Estimates, from a fitted model

# ML-estimated thermal conductivity k [W m⁻¹ K⁻¹]; ML-estimated melting point T_m [K]; ML-estimated volume per atom [Å³]; ML-estimated shear modulus [GPa]
RbAg2I3 0.164, 631, 37.7, 5.1
Tl6Pt2Se5 0.52, 848, 26.4, 11
Ba0.1Sr0.9SnO3 3.52, 2118, 13.21, 90
Ag5In6Se6 0.67, 970, 23.3, 18
Ni0.03C0.97 125, 1878, 8.66, 140
CoS6Ta2 7.7, 1487, 18.97, 29
Sr0.02Sn0.98F2 1.40, 514, 18.02, 6.3
Ga2Mg3O12Si3 3.99, 1888, 9.68, 80